Rough figures, taken from calculations and perturbed at random

Within approximate HSE, the tin-barium pair (Sn_Hf–Ba_Hf) in monoclinic HfO₂ (remark: some electrons of Ba_Hf–Sn_Hf(-4) may be the host's own; the host may rearrange around Ba_Hf–Sn_Hf(-4)) is found to have a binding energy (positive if they attract) (Ba_Hf(-2) + Sn_Hf(-2) → Ba_Hf–Sn_Hf(-4)) of -0.61 eV.
Within approximate HSE, N on As's site next to Se on As's site in zinc-blende GaAs in F-43m is found to have a binding energy (positive if they attract) (between neutral defects) of -0.1 eV.
Ga on Al's site next to Ti on Al's site in wurtzite AlN in P63mc was studied in approximate HSE, where its binding energy (positive if they attract) (Ga_Al(0) + Ti_Al(+1) → Ga_Al–Ti_Al(+1)) equals 0.13 eV.
Be on Si's site next to Be on Si's site in 4H-SiC in P63mc was studied in approximate HSE (remark: Be_Si–Be_Si can rearrange into a lower defect), where its binding energy (positive if they attract) (Be_Si(-1) + Be_Si(-1) → Be_Si–Be_Si(-2)) equals -0.23 eV.
The zirconium-germanium pair (Zr_La–Ge_La) in hexagonal La₂O₃ in P-3m1 was studied in approximate HSE, where its binding energy (positive if they attract) (Fermi level at mid-gap) equals 0.31 eV.
Within approximate HSE, the chlorine-carbon pair (Cl_O–C_O) in corundum (Al₂O₃) (remark: C_O–Cl_O(+5) may not be converged; the host may rearrange around C_O–Cl_O(+5); C_O(+4) may not be converged) is found to have a binding energy (positive if they attract) (C_O(+4) + Cl_O(+1) → C_O–Cl_O(+5)) of -1.36 eV.
C on N's site next to a vacancy of N in beta-Si3N4 in P63/m was studied in approximate HSE, where its binding energy (positive if they attract) (Fermi level at mid-gap) equals 1.6 eV.
Within approximate HSE, the lithium-boron pair (Li_Ga–B_Ga) in wurtzite GaN (remark: the host may rearrange around B_Ga–Li_Ga(+2)) is found to have a binding energy (positive if they attract) (B_Ga(+1) + Li_Ga(+1) → B_Ga–Li_Ga(+2)) of 0.81 eV.